Calculated results with some random noise added

| compound | space group | case | functional | remark | result |
|---|---|---|---|---|---|
| CaF2 | Fm-3m, #225 | complex formed by a vacant F site and O substituting for F (VF–OF) | approximate HSE06 | - | complex binding energy (energy released on pairing) for neutral defects 4.2 eV |
| hexagonal La2O3 | - | complex formed by a native O interstitial and Si substituting for La (O_i–Si_La) | approximate HSE06 | - | complex binding energy (energy released on pairing) for Si_La^• + O_i′′ → (Si_La-O_i)′ 1.11 eV |
| rutile SnO2 | P42/mnm | Ga on Sn's site next to Ga on Sn's site | approximate HSE06 | the host may rearrange around Ga_Sn–Ga_Sn(+1) | complex binding energy (energy released on pairing) for Ga_Sn^× + Ga_Sn^• → (Ga_Sn-Ga_Sn)^• 0.11 eV |
| zinc-blende BN | - | complex formed by a vacant N site and Mg substituting for B (VN–MgB) | approximate HSE06 | v_N can rearrange into a lower defect | complex binding energy (energy released on pairing) for Mg_B′ + Va_N^•• → (Mg_B-Va_N)^• 3.82 eV |
| corundum (Al2O3) | - | complex formed by a native O interstitial and F substituting for O (O_i–F_O) | approximate HSE06 | the host may rearrange around F_O–O_i(+1) | complex binding energy (energy released on pairing) for F_O^• + O_i^× → (F_O-O_i)^• 0.23 eV |
| GaN | - | complex formed by a vacant Ga site and F substituting for N (VGa–FN) | approximate HSE06 | - | complex binding energy (energy released on pairing) for F_N^•• + Va_Ga′′′ → (F_N-Va_Ga)′ 3.67 eV |
| Si | - | complex formed by Se at a substitutional site and B at a substitutional site (SeSi–BSi) | approximate HSE06 | - | complex binding energy (energy released on pairing) for neutral defects 1.8 eV |
| cubic diamond (C) | - | complex formed by a single vacancy and O at a substitutional site (VC–OC) | approximate HSE06 | - | complex binding energy (energy released on pairing) for O_C′ + Va_C′ → (O_C-Va_C)′′ 3.9 eV |